Machine-learning estimates, not calculations

Nb$_5$B$_6$(010) [Cmmm] grown on PbTe(100) [Fm$\bar{3}$m]
functional: estimated r2SCAN+rVV10
remark: this method failed a lab check: work of separation
ideal work of separation: 2.3 J/m^2

TiAl(110) [P4/mmm] grown on SrHg(111) [Pm$\bar{3}$m]
functional: estimated r2SCAN+rVV10
ideal work of separation: 1.68 J/m^2

Co$_2$FeGa(111) [Fm$\bar{3}$m] grown on Zr$_2$Ni(211) [I4/mcm]
functional: estimated r2SCAN+rVV10
ideal work of separation: 4.63 J/m^2

C2/c Li3TaO4(001) on Ima2 Sr2In2O5(100)
functional: estimated r2SCAN+rVV10
ideal work of separation: 1.56 J/m^2

Ti(0001) [P6$_3$/mmc] grown on Ti$_3$O(0001) [P$\bar{3}$1c]
functional: estimated r2SCAN+rVV10
ideal work of separation: 4.69 J/m^2

Na(110)–Ta$_3$N$_5$(110) interface
functional: estimated r2SCAN+rVV10
remark: this method failed its lab check
ideal work of separation: 1.04 J/m^2

Al(111) [Fm$\bar{3}$m] grown on AlF$_3$(0001) [R$\bar{3}$c]
functional: estimated r2SCAN+rVV10
remark: this method failed a lab check: work of separation
ideal work of separation: 0.27 J/m^2

YH$_2$(110) [Fm$\bar{3}$m] grown on Cu$_2$CdSiTe$_4$(001) [I$\bar{4}$2m]
functional: estimated r2SCAN+rVV10
remark: this method failed a lab check: work of separation
ideal work of separation: 1.34 J/m^2

CuTe(001) [Pmmn] grown on VB$_2$(10$\bar{1}$2) [P6/mmm]
functional: estimated r2SCAN+rVV10
ideal work of separation: 1.47 J/m^2

ZrB$_{12}$(100) [Fm$\bar{3}$m] grown on Tc(0001) [P6$_3$/mmc]
functional: estimated r2SCAN+rVV10
ideal work of separation: 4.46 J/m^2

TaRu(110) [P4/mmm] grown on Zr$_3$Al$_3$C$_5$(0001) [P6$_3$/mmc]
functional: estimated r2SCAN+rVV10
ideal work of separation: 3.46 J/m^2

Sm(0001) [P6$_3$/mmc] grown on Xe(111) [Fm$\bar{3}$m]
functional: estimated r2SCAN+rVV10
remark: this method failed a lab check: work of separation
ideal work of separation: 0.41 J/m^2